Calculated results with some random noise added

With approximate HSE06 hybrid DFT, we obtain for Zn on Si's site next to interstitial Cr in diamond cubic Si [Fd-3m] a (0/-1) level relative to the valence band maximum of 0.5 eV. Calculations on an oxygen–titanium defect pair (O(C)–Ti(Si)) in 4H-SiC [P6₃mc, #186] with approximate HSE06 hybrid DFT yield a (+1/0) level's depth below the conduction band minimum of 0.86 eV. Calculations on an aluminum–sulfur defect pair (Al(Ga)–S(N)) in GaN with approximate HSE06 hybrid DFT yield a binding energy (isolated defects minus complex) for Al(Ga)⁰ + S(N)⁺¹ → (Al(Ga)-S(N))⁺¹ of -0.29 eV. Calculations on a lanthanum–tantalum defect pair (La(Hf)–Ta(Hf)) in monoclinic HfO₂ [P2₁/c, #14] with approximate HSE06 hybrid DFT yield a (-1/-2) level relative to the valence band maximum of 5.34 eV. Calculations on a silicon–titanium defect pair (Si(Al)–Ti(Al)) in corundum (Al₂O₃) with approximate HSE06 hybrid DFT (remark: some electrons of Si_Al(-3) may be the host's own) yield a binding energy (isolated defects minus complex) for Fermi energy at the conduction band edge of -0.14 eV. Calculations on a silicon–vacancy defect pair (Si(Ga)–V(O)) in beta-Ga₂O₃ [C2/m, #12] with approximate HSE06 hybrid DFT yield a binding energy (isolated defects minus complex) for neutral defects of -0.85 eV. Calculations on N on O's site next to N on O's site in monoclinic ZrO2 [P21/c] with approximate HSE06 hybrid DFT yield a binding energy (isolated defects minus complex) for N(O)⁺¹ + N(O)⁺² → (N(O)-N(O))⁺³ of 3.66 eV. With approximate HSE06 hybrid DFT, we obtain for an aluminum–fluorine defect pair (Al(Y)–F(O)) in cubic Y₂O₃ [Ia3̄, #206] a (0/-1) level's depth below the conduction band minimum of 0.53 eV.